Predictions of a model fitted to DFT for known or invented materials (not simulated directly).

AlBePO4 (Pna2_1)
functional: ML-r²SCAN
hole eff. mass (c direction): 3.4 m0

PtNbP3O12 (R3c)
functional: ML-r²SCAN
hole eff. mass (c direction): 5.8 m0

WHfBaO6 (Pna2_1)
functional: ML-r²SCAN
hole eff. mass (c direction): 5.3 m0

AgZnPO4 (I-4)
functional: ML-r²SCAN
hole eff. mass (c direction): 7.9 m0

KSbO3 (R-3)
functional: ML-r2SCAN+rVV10
hole eff. mass (c direction): 16.1 m0

SnCdAg2Se2S2 (Pban)
functional: ML-r²SCAN
hole eff. mass (c direction): 1.57 m0

Rb3CO3F (P6_3/m)
functional: ML-r²SCAN
hole eff. mass (c direction): 15.2 m0

SnGaSbO6 (P312)
functional: ML-r²SCAN
hole eff. mass (c direction): 1.85 m0

SnBiRbBr6 (P312)
functional: ML-r2SCAN+rVV10
hole eff. mass (c direction): 10.8 m0

LuSCl (Pmmn)
functional: ML-r2SCAN+rVV10
hole eff. mass (c direction): 6.2 m0

OsTe2O6 (P2_1/c)
functional: ML-r²SCAN
hole eff. mass (c direction): 4.0 m0

CrAlZnS4 (Imma)
functional: ML-r²SCAN
hole eff. mass (c direction): 1.90 m0

Ba3AlAtSe4Cl4 (P1)
functional: ML-r2SCAN+rVV10
hole eff. mass (c direction): 2.06 m0

LuMoO4Cl (P-1)
functional: ML-r²SCAN
hole eff. mass (c direction): 0.70 m0

Cu8Ga3RbK12H24 (R-3m)
functional: ML-r²SCAN
hole eff. mass (c direction): 4.6 m0

Cs9Sr2Pa3Sn4S18 (Aea2)
functional: ML-r2SCAN+rVV10
hole eff. mass (c direction): 3.2 m0

Am4As3SCl6O6 (P6_3mc)
functional: ML-r2SCAN+rVV10
hole eff. mass (c direction): 24.0 m0

ZnSb2O3I2 (Pnma)
functional: ML-r2SCAN+rVV10
hole eff. mass (c direction): 3.4 m0

KFePdO3 (C2/m)
functional: ML-r²SCAN
hole eff. mass (c direction): 11.8 m0

NH4NiCl3 (P-4m2)
functional: ML-r²SCAN
hole eff. mass (c direction): 1.73 m0

HgSrPBr (R3m)
functional: ML-r2SCAN+rVV10
hole eff. mass (c direction): 3.9 m0

InLa3Te6 (Cmc2_1)
functional: ML-r2SCAN+rVV10
hole eff. mass (c direction): 0.85 m0

GeTaAs3O12 (R3c)
functional: ML-r²SCAN
hole eff. mass (c direction): 5.4 m0

OsCs2BrCl5 (I4mm)
functional: ML-r2SCAN+rVV10
hole eff. mass (c direction): 4.2 m0

CaLiCsS2 (I-4m2)
functional: ML-r2SCAN+rVV10
hole eff. mass (c direction): 1.93 m0

YNdH2S2 (P1)
functional: ML-r²SCAN
hole eff. mass (c direction): 0.73 m0

Mn2CN2S2 (C2/m)
functional: ML-r2SCAN+rVV10
hole eff. mass (c direction): 1.51 m0

Co3Sr6Sb2Se3O21 (P2_1/c)
functional: ML-r2SCAN+U
hole eff. mass (c direction): 5.8 m0

Fr3K2HgF9 (P-3m1)
functional: ML-r²SCAN
hole eff. mass (c direction): 16.9 m0

Al3GaPo3TeSe2 (C2/m)
functional: ML-r2SCAN+rVV10
hole eff. mass (c direction): 1.22 m0

K3ReO2(CN)4 (P-1)
functional: ML-r²SCAN
hole eff. mass (c direction): 16.4 m0

KGdTeSe (R3m)
functional: ML-r2SCAN+rVV10
hole eff. mass (c direction): 4.5 m0